Machine-learning estimates for known or invented materials (not calculations)

[ML-r2SCAN+rVV10 with HSE06 band edges] tetragonal HgCdTe₂(001) [zincblende (100)] on a cubic BaSnO₃(100) substrate: valence band offset ΔEv (positive if lower in BaSnO₃) = 2.05 eV
[ML-r2SCAN+rVV10 with HSE06 band edges] Pnma YScO3(001) on P6322 BaAl2O4(0001): valence band offset ΔEv (positive if lower in BaAl₂O₄) = 0.92 eV
[ML-r2SCAN+rVV10 with HSE06 band edges] Fm-3m SnF3(111) on Pn-3m SiC2N4(111): valence band offset ΔEv (positive if lower in SiC₂N₄) = -0.50 eV
[ML-r2SCAN+rVV10 with HSE06 band edges] matlockite-type PbBrF(001) on a rhombohedral RbTmO₂(101̄4) substrate (remark: 4f levels left out): valence band offset ΔEv (positive if lower in RbTmO₂) = -2.02 eV
[ML-r2SCAN+rVV10 with HSE06 band edges] tetragonal Y₂Ge₂O₇(100) on a rhombohedral MoS₂(0001) substrate: valence band offset ΔEv (positive if lower in MoS₂) = -3.39 eV
[ML-r2SCAN+rVV10 with HSE06 band edges] tetragonal NbO₂(100) on a hexagonal Na₃As(101̄1) substrate, fit 3: valence band offset ΔEv (positive if lower in Na₃As) = -0.39 eV
[ML-r2SCAN+rVV10 with HSE06 band edges] rhombohedral LiTaO₃(112̄0) on a hexagonal MoSe₂(0001) substrate: valence band offset ΔEv (positive if lower in MoSe₂) = -3.10 eV
[ML-r2SCAN+rVV10 with HSE06 band edges] I-42d CuInSe2(101) on R-3 ZnSnF6(01-12): valence band offset ΔEv (positive if lower in ZnSnF₆) = 5.50 eV
[ML-r2SCAN+rVV10 with HSE06 band edges] cubic SrF₂(111) on a monoclinic Ga₂O₃(100) substrate: valence band offset ΔEv (positive if lower in Ga₂O₃) = -2.17 eV
[ML-r2SCAN+rVV10 with HSE06 band edges] orthorhombic Bi₂GeO₅(100) on a zinc-blende AgI(110) substrate: valence band offset ΔEv (positive if lower in AgI) = -2.14 eV
[ML-r2SCAN+rVV10 with HSE06 band edges] trigonal AlPO₄(0001) on an orthorhombic ThS₂(100) substrate: valence band offset ΔEv (positive if lower in ThS₂) = -2.66 eV
[ML-r2SCAN+rVV10 with HSE06 band edges] tetragonal Na₂HgO₂(001) on an orthorhombic MgSiN₂(100) substrate: valence band offset ΔEv (positive if lower in MgSiN₂) = -0.60 eV